# Output of a DFT surrogate for known or invented materials

Ag₂CuBr₃ (space group P3m1)
functional: ML-r²SCAN+rVV10
electron effective mass: 0.251 m_e

MgAu₁₂Tl₃ (space group P4/mmm)
functional: ML-r²SCAN
predicted band gap: 0.00 eV

Rb2PbAs4O12 (space group I-4)
functional: ML-HSE
predicted band gap: 5.02 eV

amorphous Si₀.₇₃Sr₀.₂₇O₀.₇₂₅N₀.₆₇
functional: ML-r²SCAN+rVV10
remark: a learned potential made the glass
formation energy: -2.15 eV/atom

Ni₄Ir₂Pd₂RuO₁₈ (space group Cmm2)
functional: ML-r²SCAN
plasma frequency: 1.09 eV

Sc₂TcO₅ (space group P1̄)
functional: ML-HSE06, on the structure from r²SCAN
electronic permittivity in HSE06: 5.12

PtAu₂MoO₆ (space group C2/c)
functional: ML-r²SCAN
hole mass: 1.49 m_e

YTiMnGe2 (space group I-4m2), (001) surface
functional: ML-r²SCAN+rVV10
surface energy: 1.71 J/m2

Cu4InSn (space group P3m1), (11-20) surface
functional: ML-r²SCAN
surface energy: 0.93 J/m2

La₃In/ZnO (0001̄)
functional: ML-r²SCAN with HSE06 band edges
remark: this method failed a lab check
electron barrier: -0.17 eV

Zn₂GaO₂N (space group Cmc2₁), (0 1 0)-oriented surface
functional: ML-r²SCAN
ionization potential: 5.79 eV

hexagonal Co (101̄0)/Sb₂Te₃ (0001) interface
functional: ML-r²SCAN+rVV10 with HSE06 band edges
remark: this method failed a lab check
electron barrier: -0.15 eV